Estimated by a model fitted to DFT

According to surrogate r2SCAN+rVV10, a hexagonal Re(0001)/monoclinic V2O5(001) junction (remark: this method failed a lab check: work of separation) has a work of separation (WoS) of 1.71 J/m2.
According to surrogate r2SCAN+rVV10, TiAl(101) on CeO2(110) (fluorite structure) (remark: this method failed a lab check: a work of adhesion's change between two substrates) has an interfacial cleavage energy of 2.28 J/m2.
At the surrogate r2SCAN+rVV10 level, a monoclinic Ta6S(100)/C15 NdMg2(111) junction shows a work of separation (WoS) of 2.55 J/m2.
According to surrogate r2SCAN+rVV10, NiAl(110) deposited on cubic perovskite-structured SrMoO3(110) (remark: this method has passed no lab check, and failed one on pairs that react) has an interfacial cleavage energy of 1.49 J/m2.
According to surrogate r2SCAN+rVV10, a bcc Mo(110)/cubic ZrMo2(100) junction has a work of separation (WoS) of 5 J/m2.
According to surrogate r2SCAN+rVV10, a cubic TiN(100)/tetragonal CuMnAs(001) junction has a work of separation (WoS) of 1.95 J/m2.
At the surrogate r2SCAN+rVV10 level, P63/mmc Zn(0001) on Pm-3m ErMg(100) shows a work of separation (WoS) of 2.33 J/m2.
At the surrogate r2SCAN+rVV10 level, a trigonal PtSe2(0001)/cubic Ba3SnO(111) junction shows a work of separation (WoS) of 1.44 J/m2.
At the surrogate r2SCAN+rVV10 level, a hexagonal TaSi2(10-10)/tetragonal Mo3B2(100) junction shows a work of separation (WoS) of 4.84 J/m2.
At the surrogate r2SCAN+rVV10 level, P63/mmc Co(0001) on Pmmn TaNi3(100) shows a work of separation (WoS) of 4.56 J/m2.
According to surrogate r2SCAN+rVV10, an orthorhombic Cu3Ge(001)/cubic TiRu(111) junction has a work of separation (WoS) of 3.88 J/m2.
According to surrogate r2SCAN+rVV10, a CsCl-type YbIn(110)/cubic YB12(111) junction has a work of separation (WoS) of 3.49 J/m2.
At the surrogate r2SCAN+rVV10 level, P-3m1 PtSe2(0001) on P41212 TeO2(110) (remark: this method failed a lab check: work of separation) shows a work of separation (WoS) of 0.24 J/m2.
According to surrogate r2SCAN+rVV10, P-3m1 Ta2C(0001) on P63/mcm Hf5Si3(0001) has a work of separation (WoS) of 4.81 J/m2.
According to surrogate r2SCAN+rVV10, a tetragonal W2B(211)/SnSe(100) (Pnma) junction (remark: this method failed a lab check: work of separation) has a work of separation (WoS) of 2.08 J/m2.
At the surrogate r2SCAN+rVV10 level, a hexagonal PbI2(0001) [4H polytype]/hexagonal Al5C3N(0001) junction shows a work of separation (WoS) of 0.27 J/m2.
At the surrogate r2SCAN+rVV10 level, a monoclinic Pd7Se2(001)/cubic ScPt(110) junction shows a work of separation (WoS) of 2.96 J/m2.
At the surrogate r2SCAN+rVV10 level, a tetragonal Mo3B2(201)/cubic VN(100) junction shows a work of separation (WoS) of 2.38 J/m2.
According to surrogate r2SCAN+rVV10, Ga(010) deposited on delafossite-structured PtCoO2(01−12) (remark: this method has passed no lab check, and failed one on pairs that react) has an interfacial cleavage energy of 2.26 J/m2.
At the surrogate r2SCAN+rVV10 level, a tetragonal Mo3B2(100)/hexagonal AuSn(10-11) junction shows a work of separation (WoS) of 3.36 J/m2.
At the surrogate r2SCAN+rVV10 level, a tetragonal BiOCl(001)/rhombohedral RbLaO2(0001) junction shows a work of separation (WoS) of 0.26 J/m2.
At the surrogate r2SCAN+rVV10 level, a tetragonal Mn3Ga(001)/cubic ScNiBi(110) junction (remark: this method failed a lab check: work of separation) shows a work of separation (WoS) of 2.39 J/m2.
At the surrogate r2SCAN+rVV10 level, Pm-3m CoAl(100) on C2/m Ni3Sn4(100) shows a work of separation (WoS) of 4.1 J/m2.
According to surrogate r2SCAN+rVV10, Pmmn Cu3Sn(100) on I-42d CaGeN2(100) (remark: this method failed a lab check: work of separation) has a work of separation (WoS) of 1.76 J/m2.